{"compound": "AlAs0.625P0.375/Sn on Al0.125Ga0.875P(001)", "method": "ML-HSE06 with spin–orbit coupling", "remark": "this method failed a lab check", "electron barrier from the first layer into the second [eV]": -0.05}
{"compound": "GaAs0.25Sb0.75/Hg0.3125Zn0.6875Se on In0.1875Al0.8125As(001)", "method": "ML-HSE06 with spin–orbit coupling", "remark": "this method failed a lab check", "electron barrier from the first layer into the second [eV]": -0.70}
{"compound": "hexagonal calcium monophosphide", "space_group": "P-62m", "system": "substitutional S impurity at the P site (S_P)", "method": "ML-r2SCAN+rVV10 with HSE06 band edges", "remark": "further charges may be stable", "transition level above valence band (+1/0) [eV]": 0.12}
{"compound": "Sc4Pd15Sn", "space_group": "P4/mmm", "method": "ML-DFT-r2SCAN", "formation energy [eV per atom]": -0.79}
{"compound": "FeC2N2Te2 (2L)", "method": "ML-r2SCAN+rVV10", "remark": "this method failed a lab check", "work of separation [J/m²]": 0.250}
{"compound": "orthorhombic KGeON", "space_group": "Pca2_1", "system": "(010) face", "method": "ML-DFT-r2SCAN", "ionization energy [eV]": 2.96}
{"compound": "cubic perovskite strontium metasilicate", "system": "substitutional N impurity at the O site (N_O)", "method": "ML-r2SCAN with HSE06 band edges", "remark": "further charges may be stable", "transition level above valence band (+1/0) [eV]": 1.25}
{"compound": "monoclinic NiCa4Sb", "space_group": "C2/c", "method": "ML-DFT-r2SCAN", "formation energy [eV per atom]": -0.46}
{"compound": "tetragonal Al2ZnGeN4", "space_group": "I-42m", "system": "substitutional Li impurity at the Zn site (Li_Zn)", "method": "ML-DFT-HSE06", "remark": "further charges may be stable", "transition level above valence band (0/-1) [eV]": 0.74}
{"compound": "orthorhombic magnesium scandium selenide", "space_group": "Cmcm", "system": "(011) face", "method": "ML-r2SCAN+rVV10", "surface energy [J/m²]": 0.66}
{"compound": "Sn(101) (I4_1/amd) on an YF3(010) (Pnma) substrate", "method": "ML-r2SCAN+rVV10", "remark": "this method failed a lab check", "work of separation [J/m²]": 0.30}
{"compound": "Sr2CdP2", "space_group": "Cmc21", "system": "(130) surface", "method": "ML-DFT-r2SCAN", "surface energy [J/m²]": 0.71}
{"compound": "VNi3(101) (I4/mmm)/InGa3N4(010) (Cm) [wurtzite (11-20)] Schottky contact", "method": "ML-r2SCAN+rVV10 with HSE06 band edges", "remark": "this method failed a lab check", "electron barrier [eV]": 0.20}
{"compound": "tetragonal AmSbO4", "space_group": "I4_1/a", "system": "(101) face, from the bulk band edges", "method": "ML-DFT-HSE06", "ionization energy [eV]": 6.30}
{"compound": "Sr7Zr(ScO3)6", "space_group": "R-3", "system": "interstitial O", "method": "ML-r2SCAN with HSE06 band edges", "remark": "further charges may be stable", "transition level above valence band (0/-1) [eV]": 2.23}
{"compound": "CaTl/amorphous HfSiO4", "method": "ML-DFT-r2SCAN", "remark": "a learned potential made the glass; this method failed a lab check", "effective work function [eV]": 3.69}